Estimated by a model fitted to DFT

When Si on the O sublattice as a nearest neighbour of Ca substituting for Al in alpha-Al2O3 is calculated with estimated HSE06 (remark: shallow levels aren't counted), the transition level above valence band (+3/+1) is 3.01 eV. We ran estimated HSE06 on the In_Hf-Se_O complex in monoclinic HfO2 (remark: shallow levels aren't counted) and found that its E(+5/+3) − E_VBM is 0.94 eV.